ML estimates (not first-principles results).

| crystal | space group | functional | remark | ω_max(Γ) [cm⁻¹] |
|---|---|---|---|---|
| BGaMgSe₄ | I4̄ | ML-r2SCAN | without LO-TO splitting | 524 |
| K11ZrAs5 | Cm | ML-r2SCAN | without LO-TO splitting | 241 |
| Ga₁₇O₂ | R3̄m | ML-r2SCAN | without LO-TO splitting | 413 |
| F₆Li₂NaV | R3 | ML-r2SCAN | without LO-TO splitting | 580 |
| NiS₃Te | Pnma | ML-r2SCAN+U | without LO-TO splitting | 359 |
| AgIn3Se5 | C2221 | ML-r2SCAN+rVV10 | without LO-TO splitting | 235 |
| Sr2BiVO6 | Cmc21 | ML-r2SCAN | without LO-TO splitting | 868 |
| Ba2Rb2SeSF2 | P4mm | ML-r2SCAN | without LO-TO splitting | 251 |